Ag3Cl6FeNa in C2/m was studied in ML-r2SCAN+U+rVV10 and HSE06, where its static dielectric constant ε_0 equals 8.

Within ML-r2SCAN meta-GGA, Ca6O11PtY2 in P-31m is found to have a static dielectric constant ε_0 of 15.

Within ML-r2SCAN meta-GGA, As2AuO7Sc in C2 is found to have a static dielectric constant ε_0 of 11.

Within ML-r2SCAN meta-GGA, AsGeMgP in I212121 is found to have a static dielectric constant ε_0 of 11.

Within ML-r2SCAN and r2SCAN+rVV10, BaGaLaS4 in P21/m is found to have a static dielectric constant ε_0 of 16.

Sm3SbO7 in Pmmm was studied in ML-r2SCAN meta-GGA, where its static dielectric constant ε_0 equals 22.

ZnBe4Te5 in Cmc21 was studied in ML-r2SCAN and r2SCAN+rVV10, where its static dielectric constant ε_0 equals 9.

AlO10Sr2Ti2V in P4mm was studied in ML-r2SCAN meta-GGA, where its static dielectric constant ε_0 equals 35.

K2O7Pb2Si2 in P-3 was studied in ML-r2SCAN meta-GGA, where its static dielectric constant ε_0 equals 9.

Within ML-r2SCAN and HSE06, LiO3 in Imm2 is found to have a static dielectric constant ε_0 of 8.

RaAlBO4 in Cm was studied in ML-r2SCAN meta-GGA, where its static dielectric constant ε_0 equals 10.

alpha-NbO5P was studied in ML-r2SCAN meta-GGA, where its static dielectric constant ε_0 equals 11.

Within ML-r2SCAN and HSE06, BiNbOF6 in Aem2 is found to have a static dielectric constant ε_0 of 20.

Within ML-r2SCAN and r2SCAN+rVV10, Ag47InS24 in Amm2 is found to have a static dielectric constant ε_0 of 14.

B2Cu2S3Te in P21 was studied in ML-HSE06 hybrid DFT, where its static dielectric constant ε_0 equals 9.

Hf2NiPbS6 in Pmn21 was studied in ML-HSEsol, where its static dielectric constant ε_0 equals 36.